# Output of a DFT surrogate (not calculations)

With ML-r2SCAN+rVV10, we obtain for rhombohedral Ta2Nb6GeC3S8 in R-3 a shear modulus of 61 GPa. With ML-r²SCAN, we obtain for tetragonal MgCr3Pd12 in P4/mmm a shear modulus of 57 GPa. Calculations on Ba5Pb3 in P63/mcm with ML-r²SCAN yield a shear modulus of 10.5 GPa. Calculations on tetragonal GaCrSiPt in I-4m2 with ML-r²SCAN yield a shear modulus of 50 GPa.